ML-r²SCAN+rVV10 gives triclinic C₁₆H₂₀CuBr₄O₆ (space group P-1, #2) a mean sound speed of 1.9 km/s.

ML-r²SCAN predicts that monoclinic La₇RhPt₄ (space group Cm, #8) has a mean sound speed of 1.5 km/s.